ML-r2SCAN+rVV10 predicts that a film of Re(0001) on CoSi(001) (remark: this method failed a lab check) has an interface separation energy of 4.38 J/m^2. ML-r2SCAN+rVV10 predicts that a film of La(111) on N-terminated tungsten carbide-type TaN(101̄2) (remark: this method failed a lab check) has an interface separation energy of 3.04 J/m^2. ML-r2SCAN+rVV10 gives a film of Co(0001) on BaF₂(111) (remark: this method failed a lab check) an interface separation energy of 0.55 J/m^2. ML-r2SCAN+rVV10 predicts that a film of Ir(001) on Al-terminated Ti₂AlN(0001) (remark: this method failed a lab check) has an interface separation energy of 5.62 J/m^2. ML-r2SCAN+rVV10 predicts that a film of W(110) on WSi₂(001) (remark: this method failed a lab check) has an interface separation energy of 4.87 J/m^2. ML-r2SCAN+rVV10 predicts that a film of Ir(001) on Ti-terminated Ti₂GaC(0001) (remark: this method failed a lab check) has an interface separation energy of 6.59 J/m^2. ML-r2SCAN+rVV10 predicts that Pt(001) on Ti2N(101) (anti-rutile structure) (remark: this method failed a lab check) has an interface separation energy of 4.74 J/m^2. ML-r2SCAN+rVV10 predicts that Sn(100) on Sr-ended SrHfO3(101) (orthorhombic perovskite structure) (remark: this method failed a lab check) has an interface separation energy of 0.74 J/m^2. ML-r2SCAN+rVV10 gives a film of Ni(001) on Mo-terminated Mo₂B(001) (remark: this method failed a lab check) an interface separation energy of 5.39 J/m^2. ML-r2SCAN+rVV10 gives a film of Al₃Sc(111) on CaTiO₃(001) (remark: this method failed a lab check) an interface separation energy of 1.37 J/m^2. ML-r2SCAN+rVV10 predicts that a film of Rh(111) on YSi(111) (remark: this method failed a lab check) has an interface separation energy of 4.07 J/m^2. ML-r2SCAN+rVV10 predicts that a film of Bi(0001) on PdSi(011) (remark: this method failed a lab check) has an interface separation energy of 0.92 J/m^2. ML-r2SCAN+rVV10 predicts that a film of Ir(111) on diamond-type C(111) (remark: this method failed a lab check) has an interface separation energy of 2.42 J/m^2. ML-r2SCAN+rVV10 predicts that a film of Cd(0001) on Ta₂C(0001) (remark: this method failed a lab check) has an interface separation energy of 2.85 J/m^2. ML-r2SCAN+rVV10 gives a film of K(110) on anatase-type TiO₂(001) (remark: this method failed a lab check) an interface separation energy of 1.10 J/m^2. ML-r2SCAN+rVV10 predicts that a film of Re(0001) on Si₂N₂O(110) (remark: this method failed a lab check) has an interface separation energy of 2.16 J/m^2.